{"compound": "Ti6Fe2PdPt4", "space_group": "I4/mcm", "method": "ML-PBEsol", "ρ(300 K) [μΩ·cm]": 57}
{"compound": "GeSi4", "space_group": "P6/mmm", "method": "ML-r2SCAN, from the Fermi surface", "average plasma frequency ω_p [eV]": 2.9}
{"compound": "Sr2InTaO6", "space_group": "C2/m, monoclinic", "system": "Sm dopant on a Sr site (Sm_Sr)", "method": "ML-r2SCAN with HSE06 band edges", "remark": "further charges may be stable; 4f levels left out", "(+/0) defect level above the top of the valence band [eV]": 5.1}
{"compound": "Ru5Ge", "space_group": "P-3m1", "system": "(0001) surface", "method": "ML-r²SCAN", "surface energy per unit area [J m⁻²]": 1.6}
{"compound": "largely disordered SrTi on amorphous Al2O3", "method": "ML-r²SCAN", "remark": "a learned potential made the glass", "work per unit area to separate the interface without relaxation [J m⁻²]": 3.4}
{"compound": "Au(100) contact to single-layer WSSe (S side down)", "method": "ML-r2SCAN+rVV10", "energy per unit area to separate the interface into unrelaxed slabs [J m⁻²]": 0.7}
{"compound": "NbMo2O8", "space_group": "Cm", "method": "ML-r²SCAN", "α_V/3 at 300 K [×10⁻⁶ K⁻¹]": 4}
{"compound": "P in Ru at 500 K", "method": "ML-r²SCAN", "free energy of solute segregation to grain boundaries [eV]": -1.4}
{"compound": "P21/c Ca3WO6(001)/Fm-3m KCl(100) interface", "method": "ML-r2SCAN+rVV10", "remark": "this method failed a lab check", "W_sep [J m⁻²]": 0.7}
{"compound": "HgHf6Bi2", "space_group": "P-62m", "method": "ML-r²SCAN", "predicted energy gap [eV]": 0.0}
{"compound": "Sr3AlP3", "space_group": "Pnma", "method": "ML-r2SCAN+rVV10", "incompressibility [GPa]": 49}
{"compound": "amorphous La62Al38 oxynitride with 18% N", "method": "ML-r2SCAN+rVV10", "remark": "a learned potential made the glass", "E-modulus [GPa]": 89}